According to ML-r²SCAN, a (0001)-oriented surface of CrRuF6 (space group No. 148) (from the bulk band edges) has an electron affinity of 6.7 eV.